Please note that all values here are machine-learned estimates of the indicated method's results, not actual calculations or measurements. Some random noise has been added.

Applied to the Ca(001)/Ga2O3(100) (β-gallia structure) stack with B impurities at 1.4e15 cm⁻² between the layers (remark: this method failed a lab check: a work of adhesion's change between two substrates), ML-r2SCAN+rVV10 gives the interfacial work of separation (both surfaces relaxed, impurity retained by the one that binds it more strongly) as about 1.06 J/m^2.
ML-HSE06 predicts the pair binding energy for one Ni atom in place of a host W atom and a single Sb atom replacing Se in adjacent positions in the 1L WSe2 lattice (remark: all defects neutral) to be about 0.81 eV.
Using ML-r2SCAN+rVV10, we find that the relaxed work of separation for the interface between Ag(111) and Zr-terminated ZrB2(0001) (aluminium diboride structure) containing a sheet density of 6.6e14 N atoms per cm² (remark: this method has passed no lab check, and failed one on pairs that react) is 1.9 J/m^2.
The pair binding energy (neutral pair from neutral constituents, energy cost of separating the pair) for the Nbᵢ–Ge_Cd pair in zinc-blende CdTe, according to ML-HSE06, is about 1.7 eV.
In the case of the Na interstitial at the boundary between Si(111) and a film of LaGe (remark: an idealized interface), the segregation energy (minimum dopant energy over interface sites minus its energy within the semiconductor) from ML-r²SCAN is about -0.7 eV.
For F at an interstitial site at the boundary between Si(100) and a film of Pt (fcc) (remark: an idealized interface), the ML-r²SCAN dopant segregation energy (positive if the dopant prefers the semiconductor interior to every interface site) is about -0.6 eV.
The predicted work of separation after relaxation for the Ru(0001)/Ti-terminated PbTiO3(100) (tetragonal perovskite structure) stack with H at a coverage of 0.20 ML between the layers (remark: not checked against measurements), using ML-r²SCAN, is 1.1 J/m^2.
Note that the ML-r2SCAN+rVV10 relaxed separation work (lower of the values for leaving the impurity on the film or on the substrate) for TiN(001) on HfC(001) (rock salt structure) with B at 7.0 atoms per nm² trapped beneath the film (remark: this method has passed no lab check, and failed one on pairs that react) is 2.18 J/m^2.
If ML-r²SCAN is used for one B atom in an interstitial position placed at the LaGa2-on-Ge(100) interface (remark: an idealized interface), the resulting interfacial segregation energy (energy at the preferred interface site, taking the semiconductor interior as zero) is about -2.5 eV.
The ML-r²SCAN bulk-to-interface segregation energy for substitutional Ga at the junction of VGe2 and Si(100) (remark: an idealized interface) is -1.1 eV.
Result for a pair made of Bi incorporated on the O sublattice and As incorporated on the O sublattice in ferroelectric orthorhombic hafnium oxide, ML-HSE06 level, pairing energy (neutral pair from neutral constituents, positive = bound): 0.94 eV.
Our ML-HSE06 estimate of the trap binding energy (last interstitial only, all species neutral, positive if trapped) for the complex formed when an extra Ta atom between lattice sites joins the vacancy-centred Al2V cluster in α-Ge is 2.4 eV.
